- ZnF2 (110) with an Au (111) overlayer: ML-r2SCAN+rVV10 with HSE06 band edges n-type barrier height 1.50 eV
- Ta3N5 (110) with a Cu (001) overlayer: ML-r2SCAN+rVV10 with HSE06 band edges n-type barrier height 0.36 eV
- HfGeO4 (001) with an Ir (111) overlayer: ML-r2SCAN+rVV10 with HSE06 band edges n-type barrier height 2.40 eV
- AgMg(110) on Li2SiO3(100) (lithium metasilicate structure): ML-r2SCAN+rVV10 with HSE06 band edges n-type barrier height 2.42 eV
- LaGaO3 (100) with a CuPd (110) overlayer: ML-r2SCAN+rVV10 with HSE06 band edges n-type barrier height 2.42 eV
- quartz-structured SiO2 (0001) with a Cd (0001) overlayer: ML-r2SCAN+rVV10 with HSE06 band edges n-type barrier height 1.91 eV
- CoAl(110) on CaMoO4(001) (scheelite structure): ML-r2SCAN+rVV10 with HSE06 band edges n-type barrier height 0.63 eV
- baddeleyite-structured ZrO2 (111) with a Na (110) overlayer: ML-r2SCAN+rVV10 with HSE06 band edges n-type barrier height 0.44 eV
- GaPO4 (01−12) with a Ti (0001) overlayer: ML-r2SCAN+rVV10 with HSE06 band edges n-type barrier height 2.13 eV
- CuAlO2 (01−12) with a Sb (0001) overlayer: ML-r2SCAN+rVV10 with HSE06 band edges n-type barrier height 1.86 eV
- KCl (110) with an Al (111) overlayer: ML-r2SCAN+rVV10 with HSE06 band edges n-type barrier height 2.36 eV
- CaO (001) with a Ru (0001) overlayer: ML-r2SCAN+rVV10 with HSE06 band edges n-type barrier height 2.78 eV
- Y2SiO5 (001) with a TiAl (101) overlayer: ML-r2SCAN+rVV10 with HSE06 band edges n-type barrier height 2.40 eV
- AlN (11−20) with an Ag (111) overlayer: ML-r2SCAN+rVV10 with HSE06 band edges n-type barrier height 3.01 eV
- corundum-structured Al2O3 (0001) with a K (110) overlayer: ML-r2SCAN+rVV10 with HSE06 band edges n-type barrier height 2.90 eV
- rutile-structured TiO2 (100) with a Sc (0001) overlayer: ML-r2SCAN+rVV10 with HSE06 band edges n-type barrier height 0.30 eV
- ZrSiO4 (100) with a Be (0001) overlayer: ML-r2SCAN+rVV10 with HSE06 band edges n-type barrier height 1.94 eV
- NiAl(110) on BiOCl(001) (matlockite structure): ML-r2SCAN+rVV10 with HSE06 band edges n-type barrier height 0.31 eV
- CaF2 (111) with a Ga (010) overlayer: ML-r2SCAN+rVV10 with HSE06 band edges n-type barrier height 3.90 eV
- Ti-terminated CaTiO3 (010) with a Re (0001) overlayer: ML-r2SCAN+rVV10 with HSE06 band edges n-type barrier height 0.46 eV
- Ca-terminated CaZrO3 (010) with a Ta (110) overlayer: ML-r2SCAN+rVV10 with HSE06 band edges n-type barrier height 0.90 eV
- CaWO4 (001) with a Cd (0001) overlayer: ML-r2SCAN+rVV10 with HSE06 band edges n-type barrier height 0.90 eV
- Cr(110) on LiGaO2(010) (β-NaFeO2 structure): ML-r2SCAN+rVV10 with HSE06 band edges n-type barrier height 0.96 eV
- BaO-terminated BaSnO3 (001) with a Tl (0001) overlayer: ML-r2SCAN+rVV10 with HSE06 band edges n-type barrier height -0.14 eV
- La-terminated La2SiO5 (010) with a Bi (0001) overlayer: ML-r2SCAN+rVV10 with HSE06 band edges n-type barrier height 2.87 eV
- CoAl(110) on CaO(001) (rock salt structure): ML-r2SCAN+rVV10 with HSE06 band edges n-type barrier height 2.87 eV
- LaInO3 (100) with a Mo (110) overlayer: ML-r2SCAN+rVV10 with HSE06 band edges n-type barrier height 0.76 eV
- Pt3Sn(111) on Y2SiO5(−111) (X2 oxyorthosilicate structure): ML-r2SCAN+rVV10 with HSE06 band edges n-type barrier height 3.65 eV
- Bi2O3 (−101) with an Os (0001) overlayer: ML-r2SCAN+rVV10 with HSE06 band edges n-type barrier height 1.58 eV
- Ta2O5 (111) with a Re (0001) overlayer: ML-r2SCAN+rVV10 with HSE06 band edges n-type barrier height 1.10 eV
- LiTaO3 (11−20) with a CuAu (101) overlayer: ML-r2SCAN+rVV10 with HSE06 band edges n-type barrier height 1.51 eV
- Ga(010) on Hf-ended SrHfO3(010) (orthorhombic perovskite structure): ML-r2SCAN+rVV10 with HSE06 band edges n-type barrier height 2.36 eV